Surrogate-model predictions

- tetragonal Hf3Si2(110) deposited on hexagonal Hf(0001): ML-estimated r2SCAN+rVV10 work per unit area to separate the interface into two free surfaces 4.03 J m-2
- hexagonal Ti5Si3(10-10) deposited on CsCl-type TbZn(110): ML-estimated r2SCAN+rVV10 work per unit area to separate the interface into two free surfaces 3.14 J m-2
- monoclinic Ni3Sn4(001) deposited on hexagonal La(0001): ML-estimated r2SCAN+rVV10 work per unit area to separate the interface into two free surfaces 2.49 J m-2
- orthorhombic Ca3VN3(100) deposited on monoclinic TaON(100): ML-estimated r2SCAN+rVV10 work per unit area to separate the interface into two free surfaces 1.4 J m-2
- tetragonal YSi2(103) deposited on hexagonal NbB2(0001): ML-estimated r2SCAN+rVV10 work per unit area to separate the interface into two free surfaces 3.92 J m-2
- fcc Pt(111) deposited on cubic HfRu(111): ML-estimated r2SCAN+rVV10 work per unit area to separate the interface into two free surfaces 4.79 J m-2
- Fd-3m LaRu2(111) on Pm-3m NbIr3(100): ML-estimated r2SCAN+rVV10 work per unit area to separate the interface into two free surfaces 3.7 J m-2
- cubic PbTe(110) deposited on orthorhombic In4Te3(010): ML-estimated r2SCAN+rVV10 work per unit area to separate the interface into two free surfaces 0.43 J m-2